Crystal, Functional, Valence offset (film less substrate) [eV]
P6₃cm YInO₃ (101̄0) on top of Ia3̄ La₂O₃ (110), ML-r2SCAN+rVV10 with HSE06 band edges, -0.19
Cmc2₁ Ca₃Ti₂O₇ (100) on top of Fd3̄m C (100), ML-r2SCAN+rVV10 with HSE06 band edges, -2.36
Ibam SiS₂ (010) on top of P4/nmm LaOBr (001), ML-r2SCAN+rVV10 with HSE06 band edges, 0.74
Immm CsS (101) on top of Pnma LaYO₃ (100), ML-r2SCAN+rVV10 with HSE06 band edges, 0.85